# Machine-learning estimates for materials that may not exist

- Fm-3m MgS(100) on P2/c InTaO4(010): ML-r²SCAN+rVV10 (remark: this method failed a lab check) work of separation 1.24 J/m²
- film of loellingite iron diarsenide (001) on hexagonal molybdenum diselenide (0001): ML-r²SCAN+rVV10 (remark: this method failed a lab check) work of separation 0.66 J/m²
- film of tetragonal iron platinum (001) on cubic ScPd3 (110): ML-r²SCAN+rVV10 (remark: this method failed a lab check) work of separation 4.39 J/m²
- film of cubic calcium sulfide (100) on cubic barium zirconate (100): ML-r²SCAN+rVV10 (remark: this method failed a lab check) work of separation 1.43 J/m²
- film of orthorhombic magnesium germanium nitride (010) on CsCl-type LiTl (100): ML-r²SCAN+rVV10 (remark: this method failed a lab check) work of separation 1.63 J/m²
- film of cubic cobalt disilicide (111) on bcc tungsten (110): ML-r²SCAN+rVV10 (remark: this method failed a lab check) work of separation 4.43 J/m²
- film of hexagonal niobium nitride (10-10) on monoclinic Bi2Se3O10 (110): ML-r²SCAN+rVV10 (remark: this method failed a lab check) work of separation 0.46 J/m²
- film of monoclinic bismuth dioxide (111) on WC-type molybdenum phosphide (10-10): ML-r²SCAN+rVV10 (remark: this method failed a lab check) work of separation 2.22 J/m²
- film of orthorhombic AlGaN2 (010) [wurtzite (10-10)] on tetragonal copper indium sulfide (110): ML-r²SCAN+rVV10 (remark: this method failed a lab check) work of separation 1.25 J/m²
- film of tetragonal titanium aluminide (001) on cubic cesium tellurium chloride (110): ML-r²SCAN+rVV10 (remark: this method failed a lab check) work of separation 2.07 J/m²
- film of MAX-phase V2GaC (0001) on cubic zinc sulfide (100): ML-r²SCAN+rVV10 (remark: this method failed a lab check) work of separation 3.00 J/m²
- film of body-centered tetragonal indium (110) on hexagonal magnesium (0001): ML-r²SCAN+rVV10 (remark: this method failed a lab check) work of separation 1.14 J/m²
- film of bcc tantalum (110) on orthorhombic barium iodide (001): ML-r²SCAN+rVV10 (remark: this method failed a lab check) work of separation 0.77 J/m²
- film of orthorhombic iron diphosphide (010) on ε-GaSe (0001): ML-r²SCAN+rVV10 (remark: this method failed a lab check) work of separation 0.26 J/m²
- film of orthorhombic antiperovskite Sr3SiO (010) on rhombohedral KNdTe2 (10-14): ML-r²SCAN+rVV10 (remark: this method failed a lab check) work of separation 0.84 J/m²
- P4/nmm PbClF(001) on Pnma CaSnO3(010): ML-r²SCAN+rVV10 (remark: this method failed a lab check) work of separation 0.85 J/m²
- film of hexagonal magnesium (10-10) on cubic YPt3 (111): ML-r²SCAN+rVV10 (remark: this method failed a lab check) work of separation 2.84 J/m²
- film of cubic cobalt monosilicide (110) on tetragonal InGaAs2 (001) [zincblende (100)]: ML-r²SCAN+rVV10 (remark: this method failed a lab check) work of separation 1.38 J/m²
- I4/mmm Ba2ZnN2(001) on F-43m ZnS(110): ML-r²SCAN+rVV10 (remark: this method failed a lab check) work of separation 0.48 J/m²
- film of cubic barium fluoride (110) on orthorhombic Cs2P3 (111), coincidence cell 2: ML-r²SCAN+rVV10 (remark: this method failed a lab check) work of separation 0.36 J/m²
- Pbcn CaNb2O6(100) on Pbam PbZrO3(011): ML-r²SCAN+rVV10 (remark: this method failed a lab check) work of separation 1.39 J/m²
- film of cubic vanadium nitride (100) on tetragonal tellurium dioxide (101): ML-r²SCAN+rVV10 (remark: this method failed a lab check) work of separation 0.93 J/m²
- film of bcc chromium (110) on cubic YNiBi (110): ML-r²SCAN+rVV10 (remark: this method failed a lab check) work of separation 2.98 J/m²
- film of trigonal Sb2Te (0001) on sulvanite-type copper tantalum telluride (110): ML-r²SCAN+rVV10 (remark: this method failed a lab check) work of separation 0.46 J/m²